# Predictions of a model fitted to DFT for possibly hypothetical materials (not first-principles results)

When cubic FeIr₆NiPt₃Zn₁₂ (space group No. 216) is calculated with ML-r2SCAN meta-GGA, the plasma energy is 4.1 eV.
We ran ML-r2SCAN+rVV10 on a rhodium (111)/tantalum hemicarbide (0001) stack (remark: this method failed a lab check) and found that its ideal work of separation (W_sep) is 6.3 J m-2.
We ran ML-r2SCAN meta-GGA on N in W at 600 K and found that its free energy of solute segregation to grain boundaries is -2.8 eV.
We ran ML-r2SCAN meta-GGA on the crystalline Au₃V/a-HfO₂ interface, interfacial oxygen 7 nm⁻² (remark: a learned potential made the glass; this method failed a lab check) and found that its EWF is 5.6 eV.
When rhombohedral MoN₃Sc (space group No. 161) is calculated with ML-r2SCAN meta-GGA (remark: without LO-TO splitting), the highest optical phonon frequency at Γ is 887 cm-1.
We ran ML-r2SCAN meta-GGA on the (101) surface of Na3FeB2O6 (space group Pnma) and found that its ionization potential (IP) is 4.3 eV.
We ran ML-r2SCAN meta-GGA on tetragonal CoPdSn₄ (space group No. 123) and found that its formation energy is -0.2 eV/atom.
We ran ML-r2SCAN meta-GGA on TaC on amorphous HfO2 (remark: a learned potential made the glass) and found that its unrelaxed work of adhesion is 2.2 J m-2.
We ran ML-r2SCAN meta-GGA on cubic Co₄Sc₂Se₁₁Si (space group No. 216) and found that its me* is 0.7 mₑ.
When Re2P on AlGaN2(000-1) is calculated with ML-r2SCAN with HSE06 band edges (remark: this method failed a lab check), the Schottky barrier Φn is 1.4 eV.
When a cubic indium antimonide (110)/rhombohedral alumina (11-23) heterostructure is calculated with ML-r2SCAN+rVV10 with HSE06 band edges, the valence band offset Ev(film) − Ev(substrate) is 3.3 eV.
When a-As₄₀Ge₁₇Si₈Se₃₅ is calculated with ML-r2SCAN+D3 (remark: a learned potential made the glass), the estimated band gap (tail states excluded) is 1.5 eV.
When orthorhombic MgNi₃Si₂ (space group No. 44) is calculated with ML-r2SCAN meta-GGA, the electron-phonon resistivity at 300 K is 26 micro-ohm cm.
We ran ML-r2SCAN meta-GGA on crystalline Hf3AlN4 on amorphous SiO2 (remark: a learned potential made the glass) and found that its unrelaxed work of adhesion is 1.0 J m-2.
When Hᵢ in orthorhombic Cs₂MnTe₂ (space group No. 72) is calculated with ML-DD-RSH-CAM (remark: further charges may be stable), the E(0/-) - E_VBM is 2.2 eV.
We ran an ML model of the study of adsorption in HSE06 (starting from r2SCAN's structures) on monoclinic Ga₂O₃(100) surface (space group No. 12) and found that its hybrid-DFT (HSE06) adsorption energy for *S is 1.8 eV.
When the (10-17) surface of CaSi(BO3)2 (space group R-3) is calculated with ML-r2SCAN meta-GGA, the surface formation energy is 0.9 J m-2.
When Scᵢ in monoclinic O₃SiSr (space group No. 15) is calculated with an ML model of the study of a defect (r2SCAN, against HSE06's band edges) (remark: further charges may be stable), the ΔHf of the defect at EF = E_VBM + Eg/2 in its most favorable growth limit is 0.5 eV.
We ran ML-r2SCAN+rVV10 on rhombohedral Sb₂Te₂Se (0001) on top of tetragonal zinc fluoride (101) (remark: this method failed a lab check) and found that its separation work is 0.3 J m-2.
When Zr_Y in orthorhombic AgBaTe₃Y (space group No. 63) is calculated with ML-r2SCAN+rVV10 with HSE06 band edges (remark: further charges may be stable), the E(+/0) - E_VBM is 0.9 eV.
We ran ML-r2SCAN+rVV10 on tetragonal zirconium dihydride (101) on top of tetragonal TiAlN₂ (001) [rock salt (100)] (remark: this method failed a lab check) and found that its separation work is 2.1 J m-2.
We ran ML-r2SCAN+rVV10 on monoclinic BiHMgRa(001) surface (space group No. 10) and found that its ionization potential (IP) is 3.0 eV.
We ran ML-r2SCAN meta-GGA on Al2RuO6 (space group P-31m) and found that its plasma energy is 1.9 eV.
When the In₀.₁₈₇₅Al₀.₁₈₇₅Ga₀.₆₂₅As/Al₀.₄₃₇₅Ga₀.₅₆₂₅As₀.₂₅P₀.₇₅ interface on a (001) AlAs substrate is calculated with ML-HSE06 with spin–orbit coupling (remark: this method failed a lab check), the conduction band offset Ec(second layer) − Ec(first layer) is 0.0 eV.